All results below come from a machine-learned surrogate that estimates what the named method would give; none is a calculation or measurement. Some random noise has been added.

Using ML-r2SCAN, we find that the interface segregation energy (referenced to the dopant inside the semiconductor, negative if the best interface site attracts it) for substitutional Se on the Si site at the interface that Si(111) forms with CaAl₂ (relaxed from COD 1010450) (remark: an idealized interface) is -2.2 eV.
The ML-r2SCAN interfacial segregation energy for As on a host lattice site at the interface between PdGe and Ge(111) (remark: an idealized interface) is -1.3 eV.
Turning to the Au_i defect sitting between the NiGe (MnP type) film and the Si(110) surface (remark: an idealized interface), the ML-r2SCAN segregation energy (negative when the best interface site is more stable than a site inside the semiconductor) amounts to -2.5 eV.
The table lists the ML-r2SCAN interfacial dopant segregation energy for Zn occupying one Si site at the NbGe₂ (CrSi2 type)/Si(111) interface (remark: an idealized interface) as -1.6 eV.
In ML-r2SCAN, the dopant segregation energy (positive if the dopant prefers the semiconductor interior to every interface site) associated with the Ti_i defect at the interface between Pd₂Ge (Fe2P type) and Ge(111) (remark: an idealized interface) is -2.9 eV.
This section concerns the Se-on-Si substitution where WIr meets SiGe(001) (remark: an idealized interface), whose segregation energy (best interface site versus semiconductor bulk, negative values favour pile-up) in ML-r2SCAN is -1.91 eV.
Within the ML-r2SCAN approximation, the segregation energy (final minus initial energy as the dopant leaves the semiconductor interior for the best interface site) for a single Ta interstitial at the buried interface of IrGe-covered Si(111) (remark: an idealized interface) takes the value about -2.7 eV.
The table lists the ML-r2SCAN best-site segregation energy for a substitutional N atom at an interface site in the NiSi₂/Si(110) stack (remark: an idealized interface) as about -1.3 eV.
What does ML-r2SCAN give for the interfacial segregation energy (energy at the preferred interface site, taking the semiconductor interior as zero) of the IrGa/Si(110) heterointerface hosting Te occupying one Si site (remark: an idealized interface)? -2.3 eV.
For an extra Nb atom between lattice sites at the interface of Si(001) with an overlayer of Nb (remark: an idealized interface), ML-r2SCAN gives the interfacial segregation energy as -2.4 eV.
The table lists the ML-r2SCAN dopant segregation energy for Sn at a site normally held by Ge in the interfacial region of a-Lu₂O₃/Ge(001) (remark: an idealized interface; a learned potential made the glass) as about -0.3 eV.
Our ML-r2SCAN estimate of the segregation energy (dopant energy at the best interface site minus that inside the semiconductor) for the Nb interstitial at the ErPt₃/SiGe(001) interface (remark: an idealized interface) is -1.8 eV.
